Predictions of a model fitted to DFT for real and hypothetical materials (not calculations).

| Compound | Functional | Remark | Work of separation [J/m²] |
|---|---|---|---|
| Pbam Ti9Se2(010) on I-4 ZnGa2S4(100) | ML-r2SCAN+rVV10 | this method failed a lab check | 1.76 |
| Ag(111) on top of In2S3(001) | ML-r2SCAN+rVV10 | this method failed a lab check | 0.86 |